Surrogate-model predictions

With estimated r2SCAN+rVV10, we obtain for Cmcm SrSn(010) on P42/mnm SnO2(100) (remark: this method failed a lab check: work of separation) a work of separation of 1.43 J/m².
Calculations on the P-6m2 TaN(11-20)/P-42_1m BaSe3(101) interface with estimated r2SCAN+rVV10 (remark: this method failed a lab check: work of separation) yield a work of separation of 2.67 J/m².
With estimated r2SCAN+rVV10, we obtain for Sn(100) on ZnF2(100) (rutile structure) (remark: this method has passed no lab check, and failed one on pairs that react) a work of separation of 0.32 J/m².
Calculations on the Nb2O5(110)–Ir(001) interface with estimated r2SCAN+rVV10 (remark: this method failed a lab check: a work of adhesion's change between two substrates) yield a work of separation of 1.39 J/m².
Calculations on the Pm-3m ThTe(110)/Cmcm ZrSi2(010) interface with estimated r2SCAN+rVV10 yield a work of separation of 2.65 J/m².
With estimated r2SCAN+rVV10, we obtain for Im-3m W(110) on Fm-3m CaTe(100) (remark: this method failed a lab check: work of separation) a work of separation of 1.34 J/m².